Learned estimates of DFT results for known or invented materials (not simulated directly):

ML-r2SCAN+rVV10 run on aluminum vanadium thorium oxide (AlVTh7O18) (space group P1, #1) finished: ΔHf = -3.81 eV atom⁻¹
ML-r2SCAN meta-GGA run on NaRb2RhF6 (space group Fm-3m) finished: ΔHf = -2.66 eV atom⁻¹
an ML model of a dielectric-dependent hybrid + SOC run on KNbO3/K0.5Ag0.5Nb0.25Sb0.75O3 heterojunction on BaTiO3(001) (remark: this method failed a lab check) finished: conduction band offset Ec(second layer) − Ec(first layer) = -0.18 eV
ML-r2SCAN meta-GGA run on intermetallic Sc2Sn4Pd3Ru (space group R32, #155) finished: ΔHf = -0.56 eV atom⁻¹
ML-r2SCAN meta-GGA run on amorphous bismuth tin boron oxide (Sn/(Bi+Sn+B) = 0.26, B/(Bi+Sn+B) = 0.24) (remark: a learned potential made the glass) finished: ε(0) = 19.3
ML-r2SCAN+rVV10 with HSE06 band edges run on TiN(001)/Al-terminated γ-LiAlO2-structured LiAlO2(101) interface finished: Schottky barrier to the conduction band = 2.11 eV
ML-r2SCAN meta-GGA run on Li4RhH4 (space group I4/m) finished: bulk modulus B = 44.6 GPa
ML-r2SCAN meta-GGA run on gadolinium tin sulfide (Gd2SnS5) (space group Imm2, #44), (0 1 0) surface plane finished: E_vac − E_VBM = 6.57 eV
ML-r2SCAN with HSE06 band edges run on TiPt8 on a BeTe(001) substrate (remark: this method failed a lab check) finished: Schottky barrier to the conduction band = 2.07 eV
ML-r2SCAN+rVV10 run on zinc chromium zirconium selenide (ZnCr2ZrSe6) (space group C2, #5) (remark: without LO-TO splitting) finished: highest phonon wavenumber at q = 0 (without LO–TO splitting) = 282 cm-1
ML-r2SCAN meta-GGA run on Ag, platinum dissolved at low concentration finished: solution enthalpy referenced to the pure solute element = -0.01 eV
ML-r2SCAN meta-GGA run on intermetallic Sc2Pd9Bi (space group P4/mmm, #123) finished: estimated energy gap = 0.00 eV